Estimated by a model fitted to DFT

formula	symmetry	case	theory	remark	result
4H-SiC	-	Cl_C-F_C complex	ML-estimated HSE06	-	energy released by the reaction Cl_C(0) + F_C(+1) → Cl_C–F_C(+1) 1.51 eV
wurtzite GaN	-	nearest-neighbour pair of interstitial O and C occupying one Ga site	surrogate HSE06	-	binding energy (positive if they attract) (C_Ga(+1) + O_i(-2) → C_Ga–O_i(-1)) 2.44 eV
alpha-quartz GeO2	P3121	nearest-neighbor pair of tungsten replacing a germanium atom and substitutional aluminum on the germanium sublattice	ML-HSE06	-	binding energy for Al_Ge(-1) + W_Ge(+1) → Al_Ge–W_Ge(0) 0.96 eV
beta-Ga2O3	C2/m	complex of substitutional Ca on the Ga sublattice and substitutional La on the Ga sublattice	ML-estimated HSE06	-	binding energy (positive if they attract) (between neutral defects) 0.3 eV
wurtzite AlN	P63mc	one Fe atom in place of a host Al atom in the first coordination shell of substitutional Ge on the Al site	estimated HSE06	shallow levels aren't counted	thermodynamic +1/0 level above the valence band 2.77 eV
m-ZrO2	-	complex of substitutional indium on the zirconium sublattice and a N_i interstitial	ML-HSE06	-	complex binding energy, In_Zr(0) + N_i(+3) → In_Zr–N_i(+3) 0.88 eV
silicon	-	Be on the Si site paired with Be substituting for Si	ML-predicted HSE06	shallow levels aren't counted	transition level above valence band (-1/-2) 0.21 eV
baddeleyite-type HfO2	-	1NN complex of a single K atom replacing Hf with substitutional In on the Hf site	ML-HSE06	-	binding energy when E_F lies at the host's own trapped hole's level 0.44 eV